compound & space group & system & theory & remark & result \\
\hline
ScMg$_{8}$Pd$_{6}$ & R-3 & - & ML-DFT-r2SCAN & - & room-temperature resistivity 11.6 μΩ·cm \\
Bi$_{3}$SbAsP & I4/mmm & - & ML-DFT-r2SCAN & - & estimated VBM–CBM gap 0.00 eV \\
HfZn$_{2}$/diamond (110) & - & - & ML-r²SCAN with HSE06 band edges & this method failed a lab check & Schottky barrier Φ$_{n}$ 4.28 eV \\
DyRu2Al2B & P4/mmm & - & ML-DFT-r2SCAN & 4f levels left out & estimated VBM–CBM gap 0.00 eV \\
CaAl4O7 & C2/c & - & ML-DFT-r2SCAN & - & static dielectric constant ε$_{0}$ 7.8 \\
Zr$_{2}$WCo$_{3}$ & P6$_{3}$/mmc & (10-10) surface plane & ML-DFT-r2SCAN & - & work function 3.65 eV \\
Rb$_{2}$U$_{2}$S$_{5}$ & Cmce & - & ML-r²SCAN+rVV10 & - & electron effective mass 9.8 m₀ \\
Y$_{4}$Ga$_{8}$Ni$_{2}$Ge$_{5}$Rh & P312 & - & ML-DFT-r2SCAN & - & Drude plasma frequency 3.24 eV \\
La2MgFe3SnCN & Pbcm & - & ML-DFT-r2SCAN & - & rigidity modulus 53 GPa \\
non-crystalline Y$_{0.8}$Sr$_{0.2}$O$_{0.587}$N$_{0.542}$ & - & - & ML-r²SCAN+rVV10 & a learned potential made the glass & gravimetric density 4.82 g/cm3 \\
Sr$_{2}$CoIn$_{3}$ & P6$_{3}$/mmc & - & ML-DFT-r2SCAN & - & estimated VBM–CBM gap 0.00 eV \\
Rb$_{5}$Tl$_{3}$N & Cmcm & - & ML-DFT-r2SCAN & - & formation energy per atom -0.12 eV per atom \\
Sr3NiTcO6 & R-3c & - & ML-DFT-r2SCAN & - & rigidity modulus 64 GPa \\
TiGeBi$_{2}$Se$_{3}$O$_{13}$ & F-43m & O$_{\mathrm{i}}$ & ML-r²SCAN with HSE06 band edges & further charges may be stable & ε(0/-) − E$_{v}$ 1.76 eV \\
HIO$_{3}$ (hydrogen iodate) & P6$_{3}$ & - & ML-DFT-r2SCAN & - & effective mass of a hole (m*$_{h}$) 2.88 m₀ \\
Fe$_{5}$Ga & Cmmm & - & ML-DFT-PBEsol & - & room-temperature resistivity 18.6 μΩ·cm \\
Ag$_{5}$AsS$_{5}$ & I4/mmm & - & ML-r²SCAN+rVV10 & - & formation energy per atom -0.05 eV per atom \\
non-crystalline 68TiO$_{2}$–32PbO (mol%) & - & - & ML-DFT-r2SCAN & a learned potential made the glass & ε(0) 29.5 \\
ZrCl$_{2}$ (0001) (R3m) covered by HfSiS (001) (P4/nmm), coincidence cell 2 & - & - & ML-r²SCAN+rVV10 with HSE06 band edges & this method failed a lab check & Schottky barrier Φ$_{n}$ 1.20 eV \\
Na3V4Fe5S9O9 & C2/c & - & ML-DFT-HSE06 & - & formation energy per atom -1.52 eV per atom \\
non-crystalline 49.4SiO$_{2}$–38.2HfO$_{2}$–12.4Y$_{2}$O$_{3}$ (mol%) & - & - & ML-r²SCAN+rVV10 & a learned potential made the glass & tensile modulus 98 GPa \\
KLiO & Cmce & - & ML-r²SCAN+rVV10 & - & effective mass of a hole (m*$_{h}$) 4.7 m₀ \\
non-crystalline 42.2In$_{2}$O$_{3}$–20.7Ga$_{2}$O$_{3}$–27.6SnO$_{2}$–9.5Y$_{2}$O$_{3}$ (mol%) & - & - & ML-r²SCAN+rVV10 & a learned potential made the glass & tensile modulus 114 GPa \\
P63/mmc Zr(0001) on Fm-3m PbS(100) & - & - & ML-r²SCAN+rVV10 with HSE06 band edges & this method failed a lab check & Schottky barrier Φ$_{n}$ 0.15 eV \\